Machine-learning estimates

- Ca3In3SbSi2O14 (#148): ML-r2SCAN B_0 117 GPa
- La2ZnCuNi4Au2 (Cm): ML-r2SCAN B_0 110 GPa